At the ML-r2SCAN+rVV10 level, fcc Pd(100)/trigonal La2O2S(0001), lattice match 2 (remark: this method failed a lab check) shows an ideal work of separation of 1.46 J m⁻².
According to ML-r2SCAN+rVV10 with HSE06 band edges, O on S's site in YPSe3S in P-1 (remark: further charges may be stable) has an acceptor ionization energy (0/-) of 2.08 eV.
At the ML-r2SCAN with HSE06's shift level, amorphous Se0.76As0.21Te0.03 (remark: a learned potential made the glass; this method failed a lab check) shows an estimated Tauc-plot optical bandgap of 1.41 eV.
At the ML-r2SCAN+rVV10 with HSE06 band edges level, monolayer SnO on CoSi2(110) (remark: this method failed a lab check) shows a Schottky barrier Φ_n of 1.59 eV.